A machine-learned model estimated all of the following values to approximate the stated functional; they are not calculations or measurements. Some random noise has been added.

When tin substituting for Si in the interfacial region of Ga/Si(100) (remark: an idealized interface) is treated with estimated DFT (r2SCAN), the interface segregation energy (referenced to the dopant inside the semiconductor, negative if the best interface site attracts it) is -0.3 eV.
Our estimated DFT (r2SCAN) estimate of the solute segregation energy (energy with the dopant at its preferred interface site less that with it in the semiconductor) for an interstitial fluorine atom at the interface that Si(100) forms with Nb<sub>3</sub>Ge (A15) (remark: an idealized interface) is about -1.6 eV.
The predicted segregation energy (negative when the best interface site is more stable than a site inside the semiconductor) for an extra zinc atom between lattice sites in the interfacial region of ZrGe<sub>2</sub>/Si(100) (remark: an idealized interface), using estimated DFT (r2SCAN), is -1.6 eV.
Evaluating the interface segregation energy for the Zr<sub>5</sub>Ge<sub>3</sub> (Mn5Si3 type)/Si(110) interface with one hydrogen atom in an interstitial position (remark: an idealized interface) with estimated DFT (r2SCAN) gives -1.4 eV.
Result for a single oxygen interstitial at the interface of Si(110) with an overlayer of W (bcc) (remark: an idealized interface), estimated DFT (r2SCAN) level, segregation energy (negative when the best interface site is more stable than a site inside the semiconductor): -0.8 eV.
